A fitted model's guesses for possibly hypothetical materials.

With ML-r2SCAN+rVV10, we obtain for hexagonal GaTe (No. 194) a direction-averaged coefficient of linear thermal expansion (CLTE) at 300 K of 10 ppm/K.
Calculations on orthorhombic Ba2ZnHfSe5 (No. 36) with ML-r2SCAN+rVV10 yield a hole effective mass of 0.9 m₀.
With ML-r2SCAN with hybrid band edges, we obtain for GaN covered by amorphous Ho0.9Be0.1O1.45 (remark: a learned potential made the glass; this method failed a lab check; 4f levels left out) a barrier height for electrons going from the semiconductor to the insulator of 1.4 eV.
Calculations on monoclinic CoTi2O2(AsO4)2 (No. 14) with ML-hybrid DFT (HSE06) yield a high-frequency dielectric constant of 3.8.
With ML-hybrid DFT (HSE06), we obtain for CaB2N2H10 (C2) a high-frequency dielectric constant of 2.6.
With ML-DFT (r2SCAN), we obtain for Sc4Mo3SeO16 (P-31m) a conduction-band effective mass of 2.3 m₀.
With ML-DFT (r2SCAN), we obtain for CaRhAu (Imma) an estimated bandgap energy of 0.0 eV.
Calculations on a C vacancy (V_C) in orthorhombic Ga3GeCN3 (No. 31) (growth conditions most conducive to defect formation) with ML-r2SCAN with HSE06 band edges (remark: further charges may be stable) yield a defect formation energy E^f for a mid-gap Fermi level of 2.4 eV.
With ML-DFT (r2SCAN), we obtain for tetragonal Co5Au2Al6 (No. 139) an E_f of -0.5 eV atom⁻¹.
With ML-DFT (r2SCAN), we obtain for tetragonal Co3NiAs2 (No. 99) an estimated bandgap energy of 0.0 eV.
With ML-DFT (PBEsol), we obtain for a (001)-oriented surface of orthorhombic Nb6C5 (No. 47) a surface energy γ of 2.0 J/m².
With ML-DFT (r2SCAN), we obtain for cubic LiLaPdSn (No. 216) a conduction-band effective mass of 0.5 m₀.
Calculations on Ti4TaN5 (Immm) with ML-DFT (r2SCAN) yield a resistivity ρ at 300 K of 28 μΩ-cm.
Calculations on tetragonal Sc3Zn2 (No. 123) with ML-DFT (r2SCAN) yield a free-carrier plasma frequency of 3.0 eV.
Calculations on Sc3CO2 (Immm) with ML-r2SCAN+rVV10 yield a B_0 of 187 GPa.
With ML-DFT (r2SCAN), we obtain for a (0001)-oriented surface of trigonal Fr2PbF6 (No. 164) (from the bulk band edges) an ionization energy of 8.3 eV.
Calculations on monoclinic AgMgGaTe3 (No. 8) with ML-DFT (r2SCAN) yield an E_f of -0.5 eV atom⁻¹.
With ML-r2SCAN+rVV10, we obtain for Cmcm HfGe2(001) on P-31m Ta2N(10-10), fit 4 (remark: this method failed a lab check) a work of separation of 3.1 J/m².
Calculations on Gd6TeO12 (R-3) with ML-DFT (r2SCAN) yield a r2SCAN-calculated ε_inf of 4.1.
Calculations on glassy FeCrMoB (atomic ratio Fe:Cr:Mo:B = 52:13:9:26) with ML-DFT (r2SCAN) (remark: a learned potential made the glass) yield a gravimetric density of 7.4 g/cc.
With ML-r2SCAN+rVV10, we obtain for Zr–Si–Ta–P–O glass (10.7 at.% Zr, 10.1 at.% Si, 9.1 at.% Ta, 1.6 at.% P and 68.5 at.% O) (remark: a learned potential made the glass) a gravimetric density of 4.9 g/cc.
With ML-r2SCAN+rVV10, we obtain for tetragonal MgSc2Ta3P6S3 (No. 75) an elastic shear modulus of 73 GPa.
With ML-HSE06, on the structure from r2SCAN+U, we obtain for trigonal BaSr3Sn4O12 (No. 164) a high-frequency dielectric constant of 3.9.
Calculations on a substitutional C impurity at the Bi site (C_Bi) in rhombohedral Bi2Se3 (No. 166) with ML-r2SCAN+rVV10 with HSE06 band edges (remark: further charges may be stable) yield a (0/-1) thermodynamic transition level above the valence band edge of 0.2 eV.